Machine-learning estimates, not calculations

We ran estimated HSE06 on a complex of substitutional Sb on the Si sublattice and Se on the Si site in silicon (remark: shallow levels aren't counted) and found that its energy of the +2/+1 transition below the conduction band bottom is 1.12 eV.
When the first-neighbour pair formed by the Be_Hf substitutional defect and Al at a site normally held by Hf in monoclinic HfO2 is calculated with ML-estimated HSE06 (remark: shallow levels aren't counted), the transition level below conduction band (+1/0) is 5.08 eV.
We ran ML-predicted HSE06 on Mn on Al's site next to interstitial Cl in wurtzite AlN (remark: shallow levels aren't counted) and found that its ε(0/-1) measured down from the conduction band edge is 1.95 eV.
We ran ML-estimated HSE06 on the first-neighbour pair formed by one Be atom in place of a host In atom and one N atom in an interstitial position in cubic In2O3 (remark: shallow levels aren't counted) and found that its charge transition level (+2/+1) below the conduction band minimum is 1.44 eV.